Estimates from a network trained on simulations for known or invented materials (not calculations):

Crystal  Symmetry  Functional  Result
Ca6Au2N3Cl  Aea2, no. 41  ML-r²SCAN shifted to the HSE06 gap  ideal solar conversion efficiency of a 0.5 micron thick PV cell without phonon-assisted absorption 25.4 %
ZrMo4O14  I4cm, no. 108  ML-r2SCAN meta-GGA  spin wave (SW) bandwidth WSW 35 meV